Machine-learning estimates, not calculations

We ran surrogate HSE06 on Ta in place of one Si atom beside substitutional B on the Si sublattice in hafnon (HfSiO4) and found that its binding energy for B_Si(+1) + Ta_Si(+1) → B_Si–Ta_Si(+2) is 0.01 eV.
When the In_Mg-Ni_i complex in periclase (MgO) is calculated with ML-HSE06, the binding energy for In_Mg(0) + Ni_i(0) → In_Mg–Ni_i(0) is 0.4 eV.
We ran ML-predicted HSE06 on Sr on the C site beside substitutional Al on the C sublattice in 4H-SiC and found that its energy released by the reaction Al_C(-1) + Sr_C(-1) → Al_C–Sr_C(-2) is 0.39 eV.
When an Y atom occupying a Be site beside B substituting for Be in wurtzite BeO is calculated with estimated HSE06, the reaction energy gain for B_Be(-1) + Y_Be(-1) → B_Be–Y_Be(-2) is 3.04 eV.
When the 1NN complex of the Be-on-In substitution with a single N atom replacing O in bixbyite In2O3 is calculated with ML-predicted HSE06, the complex binding energy for total charge +4 is 2.97 eV.
When the Mo_Al-Si_Al pair in rhombohedral LaAlO3 is calculated with estimated HSE06, the complex binding energy with E_F at the valence band's top is -0.29 eV.
We ran estimated HSE06 on the nearest-neighbour pair of a single O vacancy and a vacant O site in baddeleyite (ZrO2) and found that its binding energy (attraction positive) for v_O(+2) + v_O(+2) → v_O–v_O(+4) is -0.45 eV.
When Zn on Ge's site next to interstitial O in rutile GeO2 is calculated with ML-estimated HSE06, the binding energy (positive if they attract) (between neutral defects) is 1.55 eV.
When interstitial Cu next to interstitial Fe in diamond cubic Si [Fd-3m] is calculated with estimated HSE06, the neutral-state association energy is 0.42 eV.
When an interstitial Li atom with Cu occupying one Ti site as its nearest neighbour in rutile TiO2 is calculated with estimated HSE06, the binding energy of the complex formed via Cu_Ti(0) + Li_i(+1) → Cu_Ti–Li_i(+1) is 0.34 eV.
When As on O's site next to Cu on Hf's site in monoclinic HfO2 is calculated with estimated HSE06, the neutral binding energy is 5.29 eV.
When the nearest-neighbour configuration of a single Nb atom replacing Al and Ba on the Al sublattice in wurtzite AlN is calculated with estimated HSE06, the binding energy, neutral complex from neutral partners is 3.18 eV.
We ran ML-estimated HSE06 on the Cl_C-Ge_C complex in diamond and found that its binding energy (positive if they attract) (Cl_C(-2) + Ge_C(0) → Cl_C–Ge_C(-2)) is 1.34 eV.
We ran ML-estimated HSE06 on a Li_Si substitution paired with substitutional S on the O sublattice in alpha-quartz SiO2 [P3221] and found that its binding energy evaluated at the conduction band's bottom is 0.96 eV.
We ran ML-predicted HSE06 on a vacancy of Ga next to interstitial Li in wurtzite GaN and found that its binding energy with the Fermi level at the conduction band's bottom is 3.37 eV.
We ran estimated hybrid DFT (HSE06) on B replacing Si neighboring vanadium replacing Si in zincblende Si0.5Ge0.5 (an ordered alloy) and found that its association energy for Fermi energy at mid-gap (energy released on pairing) is 0.05 eV.
We ran surrogate HSE06 on Sb on In's site next to interstitial Li in InGaZnO4 [P2/m] (an ordered alloy) and found that its complex binding energy for total charge +3 is -0.72 eV.
We ran ML-HSE06 on substitutional In on the Hf sublattice next to an O vacancy in Hf0.5Zr0.5O2 in hafnia's polar orthorhombic form, with Hf and Zr in alternate (001) planes and found that its charge-neutral pair binding energy is 3.95 eV.
When the nearest-neighbour configuration of Zr on the B sublattice and P substituting for B in cubic BN is calculated with ML-predicted HSE06, the stabilization energy of the pair in P_B(0) + Zr_B(+1) → P_B–Zr_B(+1) is 1.32 eV.
When an iron interstitial paired with a vanadium interstitial in beta-Ga2O3 [C2/m] is calculated with ML-HSE06, the E_b (Fe_i^{•} + vanadium_i^{••} -> (Fe_i-vanadium_i)^{•••}, isolated defects minus complex) is -0.49 eV.
We ran surrogate HSE06 on a nearest-neighbor pair of an extra, interstitial Cl atom and N substituting for S in bulk 2H-MoS2 and found that its pair binding energy (N_S(-1) + Cl_i(+1) → N_S–Cl_i(0)) is 1.54 eV.
When interstitial Li next to one Hf atom in place of a host Al atom in sapphire (Al2O3) is calculated with ML-HSE06, the binding energy (positive if they attract) (Hf_Al(0) + Li_i(-1) → Hf_Al–Li_i(-1)) is 2.26 eV.
When Ga on Ge's site next to Te on Ge's site in diamond-cubic Ge is calculated with ML-predicted HSE06, the binding energy, neutral complex from neutral partners is 1.58 eV.
We ran surrogate HSE06 on a complex of an extra, interstitial cobalt atom and an extra, interstitial hydrogen atom in cubic CeO2 and found that its E_B (neutral) is 0.53 eV.